| Compound | Space group | System | Theory | Remark | Result |
|---|---|---|---|---|---|
| β-Al1.5In0.25Ga0.25O3/β-Ga1.5In0.5O3 heterojunction, coherently strained to (−201)-oriented β-AlIn0.5Ga0.5O3 | - | - | an ML model of a dielectric-dependent hybrid with spin–orbit coupling | this method failed a lab check | VBO (β-Al1.5In0.25Ga0.25O3 relative to β-In0.5Ga1.5O3) -0.48 eV |
| (21-30) hexagonal Zr4Pb3C2 surface | P-6m2 | - | an ML model of the study of adsorption in HSE06+D4 (starting from r2SCAN's structures) | - | H adsorption energy (HSE06+D4) -0.91 eV |
| CaHfO3/SrSnO3 heterojunction, coherently strained to (001)-oriented K0.5Na0.5TaO3 | - | - | an ML model of a dielectric-dependent hybrid with spin–orbit coupling | this method failed a lab check | VBO (CaHfO3 relative to SrSnO3) 0.37 eV |
| Mo(110)/WO3(−101) interface | - | - | ML-r2SCAN+rVV10 with HSE06 band edges | - | n-type SBH -0.07 eV |
| NaCa3GdMg3Te8 | R-3m | - | ML-r2SCAN+rVV10 | without LO-TO splitting | highest Γ-point phonon frequency 265 cm^-1 |
| tetragonal TlCa3InTe4 | P4/nmm | - | ML-r2SCAN | - | bulk elastic modulus 33.9 GPa |
| orthorhombic Sc3Zr5 | Pmm2 | interchange of one Zr atom and one Sc atom, charge: 0 | ML-r2SCAN | - | ΔE for site exchange of a nearby atom pair 0.16 eV |
| I4/mcm CuAl2(211) on R-3c LaCuO3(01-12) | - | - | ML-r2SCAN+rVV10 | this method failed a lab check | work of separation per unit area 5.80 J/m2 |